Properties predicted by machine learning for materials that may not exist:

Calculations on Sn2Mg8Ge4Se3 in R3 with ML-r2SCAN+rVV10 shifted to the HSE06 gap yield a c-axis refractive index at 589 nm of 4.46.
Calculations on Zn7Cu5La in Imm2 with ML-r²SCAN yield an interband ε2 at 0.5 eV of 145.
With ML-r²SCAN, we obtain for Sc5ZrP6 in C2/m a bandwidth of hyperbolic dispersion of 0.000 eV.
Calculations on Al2Cu4CaSr in P-6m2 with ML-r²SCAN yield a ρλ along the worst axis of 41.2 ×10⁻¹⁶ Ω m².
Calculations on Hg2Sm9Li9Cs2Sb14 in P-1 (temperature: 300 K) with ML-r²SCAN yield a median speed of heat-carrying phonons of 1.66 km s⁻¹.
With ML-r²SCAN, we obtain for Zn3Ni4Mg in R-3m an interband ε2 at 0.75 eV of 25.0.
Calculations on Rh5VTi6 in Immm with ML-r²SCAN yield an interband ε2 at 3 eV of 17.1.
Calculations on C6H4Ag2N4 in P21/c with ML-r2SCAN shifted to the HSE06 gap+SOC yield a theoretical maximum power conversion efficiency of a 0.5 μm thick solar cell from direct absorption of 1.5 %.
With ML-r2SCAN+rVV10, we obtain for BaCa2Cu2 in Cmc21 an interband ε2 at 0.75 eV of 50.8.
Calculations on VAgP2S6 in P2/c with ML-r2SCAN+rVV10 yield a V/N of 20.4 Å³ per atom.
Calculations on P213 OsSi(110) on P-6m2 InSe(0001) with ML-r2SCAN+rVV10 yield an interface dipole of 0.60 eV.
Calculations on ScMgAg2F7 in Imm2 with ML-r2SCAN+SOC yield a bandgap (r2SCAN, SOC included) of 2.53 eV.